Formula & Symmetry & Case & Theory & Remark & Result \\
\hline
BeFe3Si4B & P212121 & - & ML-r2SCAN & - & heat of formation -0.16 eV per atom \\
monoclinic ScAg$_3$RhO$_6$ & P2/m & - & ML-HSE06 & - & predicted band gap E$_g$ 0.00 eV \\
Ra2CuO2F2 & I4/mmm & - & ML-r2SCAN & - & bulk modulus B$_0$ 77 GPa \\
largely disordered SrZr on amorphous HfSiO$_4$, with 4.5 interfacial O atoms per nm² & - & - & ML-r2SCAN & a learned potential made the glass & rigid work of separation 2.72 J m⁻² \\
olivine-type Mg$_2$GeS$_4$ & - & (121) surface plane, from the bulk band edges & ML-r2SCAN & - & ionization potential 6.87 eV \\
orthorhombic Ti$_6$MoCo$_5$ & Cmmm & - & ML-r2SCAN & - & heat of formation -0.34 eV per atom \\
amorphous Li66Co19Si15 oxide & - & - & ML-r2SCAN & a learned potential made the glass & static k value 8.7 \\
tetragonal Gd$_2$Pd$_2$Cd & P4/mbm & - & ML-r2SCAN & - & plasma frequency 3.60 eV \\
HfOs on amorphous HfSiO$_4$ & - & - & ML-r2SCAN & a learned potential made the glass & rigid work of separation 2.66 J m⁻² \\
tetragonal CuMg$_2$BS$_4$ & I$\bar{4}$ & (101) surface plane & ML-r2SCAN & - & γ$_{surf}$ 0.60 J m⁻² \\
amorphous As62Al26Sc12 oxide & - & - & an ML model of a learned potential & - & mass density ρ$_m$ 3.40 g/cc \\
tetragonal LaCu$_9$Au$_4$ & I4/mcm & - & ML-r2SCAN & - & ρ(300 K) 15.7 micro-ohm cm \\